Values estimated by a neural network for real and hypothetical materials.

When SiO2/HfO2 (amorphous, oxide dipole layer with Ga/Tb = 50/50) is calculated with ML-r²SCAN (remark: a learned potential made the glass; this method failed a lab check; the HfO2 is largely crystalline), the ΔVT is -0.190 V.
When MnP4O11(001) surface (Cmme, #67) is calculated with ML-r2SCAN+U, the ionization energy is 5.95 eV.
We ran ML-r2SCAN+rVV10 on the hexagonal Ru(0001)/cubic C(100) interface (remark: this method failed a lab check) and found that its work of separation is 4.96 J/m².
We ran ML-r2SCAN+rVV10 with HSE06 band edges on monolayer h-BN contacted by ZrSiSe (remark: this method failed a lab check) and found that its n-type Schottky barrier height is 3.78 eV.
When monolayer phosphorene contacted by Cu(111) is calculated with ML-r2SCAN+rVV10, the work of separation without relaxation is 1.49 J/m².
When a dilute Au impurity in magnesium (Im-3m, #229) is calculated with ML-r²SCAN, the enthalpy of dissolution of the solute from its elemental form is -1.03 eV.
When Ta3Si(101) surface (P4_2/n, #86) is calculated with ML-r2SCAN+rVV10, the electron work function is 4.22 eV.
When a-SiO2–Na2O (98 mol% SiO2, 2 mol% Na2O) is calculated with ML-r2SCAN with HSE06's shift (remark: a learned potential made the glass; this method failed a lab check), the estimated Eg (Tauc) is 7.79 eV.
When NaTh2Ga2Ge2N2 (R-3m, #166) is calculated with ML-r²SCAN, the direction-averaged coefficient of linear thermal expansion (CLTE) at room temperature is 12.4 ppm/°C.
When cubic HoTl(100) on top of hexagonal InN(10-10) is calculated with ML-r2SCAN+rVV10 with HSE06 band edges (remark: this method failed a lab check; 4f levels left out), the n-type Schottky barrier height is -0.89 eV.
We ran ML-RPBE on the (110) surface of Sr6Li3AgO7 (P4/mmm) and found that its DFT-RPBE adsorption energy E_ads of N is 1.31 eV.
When Sc3AuO (Pm-3m, #221) is calculated with ML-r²SCAN (remark: without LO-TO splitting), the highest optical phonon frequency at Γ is 426 cm-1.
When CsSi3As3 (Pmn2_1, #31) (at T = 300 K) is calculated with ML-r2SCAN+rVV10, the lattice thermal conductivity κl in the absence of isotopic disorder is 2.80 W/m·K.
When the (101) surface of Fr2CaBr4 (Pbam) is calculated with ML-r²SCAN, the surface energy per unit area is 0.15 J/m².
When Sc3Ru2In3 (P-62m, #189) is calculated with ML-r²SCAN, the estimated VBM–CBM gap is 0.00 eV.
When ZnAlSbTe (Pmc2_1, #26) is calculated with ML-r²SCAN, the estimated VBM–CBM gap is 1.64 eV.
We ran ML-r²SCAN on NaLi2Cu2Cl3F6 (Ama2, #40) and found that its average electron effective mass is 2.28 mₑ.
We ran ML-r2SCAN with HSE06 band edges on an Ag vacancy defect in AgInAs2Se6 (P-31c, #163) (remark: further charges may be stable) and found that its (0/-) thermodynamic transition level above the valence band edge is 0.17 eV.
When amorphous Ti80H20 at 2.329 g/cm³ is calculated with ML-r2SCAN+rVV10 (remark: a learned potential made the glass), the formation energy relative to the pure elements is -0.01 eV/atom.
When C9H14O2 (R3, #146) is calculated with ML-r2SCAN+rVV10 (remark: without LO-TO splitting), the highest optical phonon frequency at Γ is 3095 cm-1.
We ran ML-r2SCAN with HSE06 band edges on a Hf5Sn3/AlGaN2(10-10) Schottky contact (remark: this method failed a lab check) and found that its n-type Schottky barrier height is 1.40 eV.
When LiSrPdF6 (C2, #5) is calculated with ML-r2SCAN+D4, the compression modulus is 57 GPa.
We ran ML-HSE06 on Al3V3Cr9Ir2S27 (R3m, #160) and found that its high-frequency dielectric constant ε∞ is 8.8.
We ran an ML model of the study of adsorption in HSE06+D4 (starting from r2SCAN's structures) on the (010) surface of FeAlGe2 (Cmce) and found that its H adsorption energy (HSE06+D4) is -0.17 eV.